Crystal  Space group  System  Theory  Remark  Result
copper aluminum oxide  #166  Mg substituting for Cu, at the chemical potential limit most favorable to the defect  ML-r2SCAN with HSE06 band edges  further charges may be stable  energy of defect formation with the Fermi level at the gap centre 3.1 eV
Hf6ZrFeB5C5  Cmmm  (110) surface  ML-DFT-r2SCAN  -  surface energy σ 2.5 J/m2